# Output of a DFT surrogate for possibly hypothetical materials

[ML-r2SCAN] Al4Cd6Bi3PO22 (I-4): estimated energy band gap = 1.2 eV
[ML-r2SCAN] CoTaGe3 (P6_3mc, No. 186): modulus of elasticity in shear = 84 GPa
[ML-r2SCAN] Cs2Al2Se7 (C2/c): average lattice thermal conductivity κL at 300 K without isotope scattering (Boltzmann transport equation, r2SCAN) = 0.6 W m⁻¹ K⁻¹
[ML-r2SCAN] CaAu4Al4 (Pmmm, No. 47): free-carrier plasma frequency = 5.0 eV
[ML-r2SCAN+rVV10 with HSE06 band edges] MgAu2S2 (P3_121, No. 152), Sn-on-Mg substitution (remark: further charges may be stable): transition level ε(0/-1) measured from the VBM = 2.0 eV
[ML-HSE06+SOC] In0.9375Ga0.0625As0.3125P0.6875/InGaSb (12.5% In) heterojunction on a (110) Ge substrate (remark: this method failed a lab check): barrier height for electrons going from In0.9375Ga0.0625As0.3125P0.6875 to In0.125Ga0.875Sb = 0.2 eV
[ML-HSE06+SOC] Al0.6875Ga0.3125As0.5625Sb0.4375/InAlAs (75% In) heterojunction on a (001) InP substrate (remark: this method failed a lab check): barrier height for electrons going from Al0.6875Ga0.3125As0.5625Sb0.4375 to In0.75Al0.25As = -0.8 eV
[ML-r2SCAN] a-ZrO2 with a crystalline Pt3ZrC4 metal gate (remark: a learned potential made the glass; this method failed a lab check): WF_eff = 4.3 eV
[ML-r2SCAN] VCoAu (P6_3/mmc, No. 194): estimated energy band gap = 0.0 eV
[ML-r2SCAN] Ta5VCrC5 (001) surface (P4/nmm, No. 129): surface formation energy = 1.7 J/m2
[ML-r2SCAN+rVV10] non-crystalline GeO2-HfO2 (37 mol% HfO2, balance GeO2) (remark: a learned potential made the glass): density = 5.8 g cm⁻³
[ML-r2SCAN] MgSn2Pd2Rh2 (C2), (100) surface: E_vac − EF = 4.3 eV